Predictions of a model fitted to DFT for possibly hypothetical materials

V$_6$AuMg (Pbam); ML-r2SCAN; E$_{form}$ (SOC): 0.00 eV/atom
C$_6$H$_7$BrINO$_4$ (P$\bar{1}$); ML-r²SCAN+rVV10; E$_{form}$ (SOC): -0.25 eV/atom